Approximate values: calculated results with some random noise added.

The approximate HSE06 prediction for the E_bind (isolated defects minus complex) for neutral pair from neutral constituents of a complex of Sc incorporated on the Si sublattice and Cl incorporated on the C sublattice in 4H-SiC (P6_3mc) is 3.6 eV.
According to approximate HSE06, the E_bind (isolated defects minus complex) for neutral pair from neutral constituents for a complex of Sc incorporated on the Hf sublattice and Al incorporated on the Hf sublattice in monoclinic HfZrO4 (Pc, ordered alloy phase) (remark: the host may rearrange around Al_Hf–Sc_Hf(0)) equals about 1.64 eV.
According to approximate HSE06, the E_bind (isolated defects minus complex) for neutral pair from neutral constituents for a complex of antisite O on the N sublattice and Al incorporated on the Si sublattice in sinoite (Si2N2O) equals about 5.5 eV.
For C on Ge's site next to interstitial H in diamond-cubic Ge (Fd-3m), the approximate HSE06 E_bind (isolated defects minus complex) for neutral pair from neutral constituents is 2.0 eV.
